Surrogate-model predictions for real and hypothetical materials (not calculations)

Cs2Y5AuRh11 (P4/mbm) by ML-HSE06 -> estimated band gap 0.0 eV
TaScRuSn (F-43m, cubic) by ML-HSE06 -> estimated band gap 0.3 eV
GdLuGaFeO6 (P-1, triclinic) by ML-HSE06 -> estimated band gap 3.8 eV
Sr3Al2Si3O12 (Ia-3d) by ML-GW (G0W0 from r2SCAN) -> estimated band gap 7.9 eV
GdDy2Y3O9 (P-1, triclinic) by ML-HSE06 (remark: 4f levels left out) -> estimated band gap 5.7 eV
MnRh2InCu3 (R3m, rhombohedral) by ML-HSE06 -> estimated band gap 0.0 eV
Pb2FeTiO6 (Fm-3m, cubic) by ML-HSE06 -> estimated band gap 2.1 eV
PrGd2Al3O9 (P-1, triclinic) by ML-HSE06 (remark: 4f levels left out) -> estimated band gap 6.2 eV